Estimated by a model fitted to DFT

crystal & theory & remark & work of separation [J m-2] \\
\hline
α-V$_{3}$S(101) on hexagonal close-packed Os(10-10) & ML-predicted r2SCAN+rVV10 & - & 4.97 \\
hexagonal MgB$_{2}$(10-10) on trigonal Mg$_{3}$Sb$_{2}$(0001) & ML-predicted r2SCAN+rVV10 & this method failed a lab check: work of separation & 1.89 \\
I4/mcm Nb5Ge3(110) on Pm-3m TiRe(110) & ML-predicted r2SCAN+rVV10 & - & 4.84 \\
Y(0001)/VN(001) (rock salt structure) interface & ML-predicted r2SCAN+rVV10 & this method has passed no lab check, and failed one on pairs that react & 2.4 \\